Crystal	Symmetry	Theory	Reflectance below the gap
BaNaLiThF8	P2_1/c, No. 14	ML-hybrid DFT (HSE06)	0.0382
monoclinic double perovskite Ba2NdNbO6	C2/m, No. 12	ML-hybrid DFT (HSE06)	0.120
YMg2Tc2Sn2O12	C2/c	ML-hybrid DFT (HSE06)	0.141
BaFe2NiSb2O8	Pc, No. 7	ML-r²SCAN+U and HSE06	0.126
InAlTe3	Cmc21	ML-r²SCAN and r²SCAN+rVV10	0.250
Sr16CaBe7N16	C2	ML-hybrid DFT (HSE06)	0.135
RbLaS2	R-3m, No. 166	ML-hybrid DFT (HSE06)	0.119
Sr3CoCO6	R-3c, No. 167	ML-DFT (r2SCAN)	0.097
CaZn4Te5	P3m1, No. 156	ML-hybrid DFT (HSE06)	0.196
KRbAs4F14	P-1	ML-r²SCAN and HSE06	0.0387
BaNi(CO3)Rb2	I-4, No. 82	ML-hybrid DFT (HSE06)	0.089
Zn2Ga4SeS3	Cc	ML-r²SCAN and r²SCAN+rVV10	0.230
Zn3MoN4	I-42m, No. 121	ML-DFT (r2SCAN)	0.214
KZn(CO3)(OH)	P2	ML-hybrid DFT (HSE06)	0.0467
Ag5VO4F2	P4/mmm, No. 123	ML-DFT (r2SCAN)	0.149
Ba3CaMn8As8	I4/mmm, No. 139	ML-PBEsol+U	0.306
NaSbO2	Pbcm, No. 57	ML-hybrid DFT (HSE06)	0.096
CoF2	P42/mnm	ML-r²SCAN and HSE06	0.0464
YAgSe2	Pmn2_1, No. 31	ML-hybrid DFT (HSE06)	0.209
PuOCl	P4/nmm, No. 129	ML-hybrid DFT (HSE06)	0.128
BaGaAsS	R3m, No. 160	ML-r²SCAN and r²SCAN+rVV10	0.237
GdSeI	Pmmn, No. 59	ML-r²SCAN+rVV10 and HSE06	0.141
Mg3AlRhO6	R3m, No. 160	ML-DFT (r2SCAN)	0.104
BeMgSe2	I-42d, No. 122	ML-hybrid DFT (HSE06)	0.142